Calculated results with some random noise added

When a selenium–tin defect pair (Se(Si)–Sn(Si)) in c-silicon is calculated with approximate hybrid DFT (HSE06), the transition level above valence band (+2/+1) is 0.33 eV.
When an aluminum–lanthanum defect pair (Al(Hf)–La(Zr)) in ordered Hf0.5Zr0.5O2 in Pc, #7 (chemically ordered alloy) is calculated with approximate hybrid DFT (HSE06) (remark: the host may rearrange around Al_Hf–La_Zr(+1); a lower state of Al_Hf–La_Zr(+1) may be missing; Al_Hf–La_Zr(0) can rearrange into a lower defect; the host may rearrange around Al_Hf–La_Zr(0); Al_Hf–La_Zr can rearrange into a lower defect), the transition level above valence band (+1/0) is 1.08 eV.
We ran approximate hybrid DFT (HSE06) on an aluminum–oxygen defect pair (Al(Ga)–O(i)) in beta-gallium(III) oxide and found that its transition level above valence band (+1/0) is 1.2 eV.
We ran approximate hybrid DFT (HSE06) on a germanium–silicon defect pair (Ge(La)–Si(La)) in hexagonal lanthana and found that its transition level above valence band (+2/0) is 3.14 eV.
When a molybdenum–tin defect pair (Mo(In)–Sn(In)) in bixbyite indium(III) oxide in Ia-3, #206 is calculated with approximate hybrid DFT (HSE06) (remark: at or just beyond a band edge in HSE06), the transition level above valence band (+2/+1) is 2.81 eV.
We ran approximate hybrid DFT (HSE06) on a sodium–vacancy defect pair (Na(Ca)–V(F)) in cubic calcium fluoride and found that its transition level above valence band (0/-1) is 8.08 eV.
When a tin-on-hafnium substitution in m-hafnia is calculated with approximate hybrid DFT (HSE06), the transition level above valence band (+1/0) is -0.25 eV.
We ran approximate hybrid DFT (HSE06) on Ga vacancy in InGaZnO4 in P2/m (an ordered alloy) (remark: the host may rearrange around v_Ga(0); v_Ga can rearrange into a lower defect) and found that its transition level above valence band (0/-3) is 1.15 eV.
We ran approximate hybrid DFT (HSE06) on C on S's site next to Se on S's site in 2H-MoS2 in P63/mmc (remark: C_S–Se_S(-1) has its parts in two layers) and found that its transition level above valence band (0/-1) is 0.77 eV.
We ran approximate hybrid DFT (HSE06) on Nb on Zr's site next to Sr on Zr's site in monoclinic ZrO2 in P21/c (remark: the host may rearrange around Nb_Zr–Sr_Zr(+1)) and found that its transition level above valence band (+1/-1) is 1.15 eV.